A fitted model's guesses for real and hypothetical materials.

ML-r2SCAN with hybrid band edges run on a-Al0.8Ta0.2O1.46N0.16 on 1L WS2 (remark: a learned potential made the glass; this method failed a lab check) finished: electron injection barrier = 1.5 eV